Estimates for ideal, clean interfaces

Within surrogate r2SCAN+rVV10, Re(0001) on top of V-ended SrVO3(001) (remark: this method has passed no lab check, and failed one on pairs that react) is found to have a separation work of 1.96 J m⁻².